# Neural-network predictions for real and hypothetical materials

Formula & Method & Remark & Work of separation [J/m²] \\
\hline
Al$_{3}$Sc(111) deposited on TiAl-terminated antiperovskite-structured Ti$_{3}$AlN(001) & ML-r²SCAN+rVV10 & this method failed a lab check & 2.56 \\
W(110) deposited on C49-structured HfSi$_{2}$(111) & ML-r²SCAN+rVV10 & this method failed a lab check & 4.15 \\
Ti(0001) deposited on rock salt-structured SrO(001) & ML-r²SCAN+rVV10 & this method failed a lab check & 1.41 \\
Co(0001) deposited on calcite-structured MgCO$_{3}$(10$\bar{1}$4) & ML-r²SCAN+rVV10 & this method failed a lab check & 0.58 \\